Estimates for ideal, clean interfaces

Task: estimate the ML-estimated r2SCAN+rVV10 result for the orthorhombic CaTi2O4(001)/orthorhombic SrCO3(100) interface (remark: this method failed a lab check: work of separation).
Answer: separation work 1.1 J/m²

Q: What does ML-estimated r2SCAN+rVV10 give for Im-3m W(111) on I4/mmm La2BiO2(101)?
A: The separation work is 2.52 J/m².

Q: What does ML-estimated r2SCAN+rVV10 give for the CsCl-type LiTl(110)/hexagonal NaO(10-10) interface (remark: this method failed a lab check: work of separation)?
A: The separation work is 1.28 J/m².

Q: What does ML-estimated r2SCAN+rVV10 give for Pm-3m NdZn(110) on P-6m2 MoC(10-10)?
A: The separation work is 3.47 J/m².

Q: What does ML-estimated r2SCAN+rVV10 give for the cubic LaZn(111)/tetragonal Sr2TiO4(001) interface (remark: this method failed a lab check: work of separation)?
A: The separation work is 0.96 J/m².

Q: What does ML-estimated r2SCAN+rVV10 give for the C15 MgCu2(110)/cubic Mo3Ga(110) interface?
A: The separation work is 4.77 J/m².

Q: What does ML-estimated r2SCAN+rVV10 give for Pnma HfSi(110) on Pm-3m NdCd(100)?
A: The separation work is 2.58 J/m².

Task: estimate the ML-estimated r2SCAN+rVV10 result for I4/mcm Ni2B(101) on P-3m1 SrZn2P2(10-11) (remark: this method failed a lab check: work of separation).
Answer: separation work 2.19 J/m²

Task: estimate the ML-estimated r2SCAN+rVV10 result for the hexagonal InN(0001)B/orthorhombic KAuO2(011) interface.
Answer: separation work 0.84 J/m²

Task: estimate the ML-estimated r2SCAN+rVV10 result for the bcc Mo(110)/rhombohedral Sb2Te3(0001) interface (remark: this method failed a lab check: work of separation).
Answer: separation work 2.01 J/m²

Task: estimate the ML-estimated r2SCAN+rVV10 result for the bcc Na(100)/TaN(10-11) (P-6m2) interface.
Answer: separation work 1.2 J/m²

Task: estimate the ML-estimated r2SCAN+rVV10 result for the rock-salt ThSe(100)/rhombohedral MnTiO3(01-12) interface (remark: this method failed a lab check: work of separation).
Answer: separation work 1.46 J/m²

Task: estimate the ML-estimated r2SCAN+rVV10 result for the monoclinic Pt6Si5(001)/cubic Sc3InN(110) interface.
Answer: separation work 3.38 J/m²

Task: estimate the ML-estimated r2SCAN+rVV10 result for P-3m1 Ta2C(0001) on F-43m SiGe(110) (remark: this method failed a lab check: work of separation).
Answer: separation work 4.02 J/m²

Q: What does ML-estimated r2SCAN+rVV10 give for Sr(111) on a Sc-terminated ScB2(11−21) substrate (remark: this method has passed no lab check, and failed one on pairs that react)?
A: The ideal work of separation (W_sep) is 1.13 J/m².

Q: What does ML-estimated r2SCAN+rVV10 give for the hexagonal Ti2GaC(0001)/L12 VRh3(100) interface?
A: The separation work is 5.52 J/m².

Q: What does ML-estimated r2SCAN+rVV10 give for Pm-3m YZn(110) on Pm-3m NbIr3(100)?
A: The separation work is 4.58 J/m².

Task: estimate the ML-estimated r2SCAN+rVV10 result for Imma BaAg2(011) on F-43m CuI(100) (remark: this method failed a lab check: work of separation).
Answer: separation work 0.9 J/m²

Task: estimate the ML-estimated r2SCAN+rVV10 result for the AuCu3-type TmIn3(111)/bcc W(110) interface.
Answer: separation work 3.24 J/m²

Q: What does ML-estimated r2SCAN+rVV10 give for the hexagonal Hf5Si3(10-11)/fcc Au(110) interface?
A: The separation work is 3.76 J/m².

Q: What does ML-estimated r2SCAN+rVV10 give for the hexagonal Sr(10-10)/β-Ta2N(11-2-1) interface?
A: The separation work is 1.75 J/m².

Task: estimate the ML-estimated r2SCAN+rVV10 result for the bcc Mo(100)/cubic ThN(100) interface.
Answer: separation work 3.07 J/m²

Q: What does ML-estimated r2SCAN+rVV10 give for the trigonal SiO2(10-11)/monoclinic MgWO4(11-1) interface?
A: The separation work is 1.8 J/m².

Task: estimate the ML-estimated r2SCAN+rVV10 result for the fcc Al(111)/rhombohedral NaScO2(10-11) interface (remark: this method failed a lab check: work of separation).
Answer: separation work 0.98 J/m²

Task: estimate the ML-estimated r2SCAN+rVV10 result for the cubic RuAl(111)/rhombohedral TlBiS2(10-11) interface (remark: this method failed a lab check: work of separation).
Answer: separation work 2.27 J/m²

Task: estimate the ML-estimated r2SCAN+rVV10 result for the monoclinic NbSe3(001)/orthorhombic Co2Si(001) interface.
Answer: separation work 1.9 J/m²

Q: What does ML-estimated r2SCAN+rVV10 give for the tetragonal Cu2WS4(001)/rhombohedral NaLuS2(10-14) interface?
A: The separation work is 0.42 J/m².

Task: estimate the ML-estimated r2SCAN+rVV10 result for the bcc W(111)/bcc Nb(100) interface.
Answer: separation work 5.25 J/m²

Q: What does ML-estimated r2SCAN+rVV10 give for the cubic ScAl3(110)/orthorhombic LiC(101) interface (remark: this method failed a lab check: work of separation)?
A: The separation work is 0.88 J/m².

Task: estimate the ML-estimated r2SCAN+rVV10 result for the cubic TiRu(100)/L12 Ni3Si(100) interface.
Answer: separation work 5.04 J/m²

Task: estimate the ML-estimated r2SCAN+rVV10 result for R-3m Ti5Al2C3(0001) on R-3c Al2O3(01-12) (remark: this method failed a lab check: work of separation).
Answer: separation work 2.51 J/m²

Q: What does ML-estimated r2SCAN+rVV10 give for the WC-type MoP(10-10)/fcc Ni(100) interface?
A: The separation work is 4.27 J/m².